Formula	Functional	Remark	n-type barrier height [eV]
NbPd₃(001) (I4/mmm) on top of Si(100) (Fd-3m)	ML-r2SCAN+rVV10 with HSE06 band edges	this method failed a lab check	0.6